Estimates, from a fitted model

# ML-estimated formation enthalpy [eV/at.]; ML-estimated room-temperature thermal conductivity [W/(cm K)]; ML-estimated Young modulus [GPa]; ML-estimated Debye temperature [K]; ML-estimated bulk modulus [gigapascals]
Zr0.81Cd0.19O2: -3.43 0.0261 202 510 181
PN (phosphorus mononitride): -0.02 0.480 138 528 59
GeO4W: -1.97 0.065 239 507 189
MnCo: -0.15 0.56 230 466 168
Hf2Co3P: -0.73 0.083 277 392 202
Rh4Si5: -0.68 0.194 233 459 191
CaH2TeO5: -1.76 0.0272 95 427 72
ScIO [P4/nmm, No. 129]: -2.82 0.0413 60 248 39.0
CuH6O7Se: -0.96 0.0206 44.9 358 32.4
Y2Se3 (yttrium(III) selenide): -2.14 0.0259 66 246 55
LaBr4 [C2/m, No. 12]: -1.96 0.0080 24.1 150 23.6
HfO4: -2.24 0.0461 144 394 110
TlBr3 (thallium(III) bromide): -0.58 0.00433 14.8 104 12.7
Ho2MgAu [Fm-3m]: -0.56 0.148 70 196 69
FeHS: -0.36 0.0492 73 338 44.6
KReSe4: -0.55 0.0134 20.3 139 16.6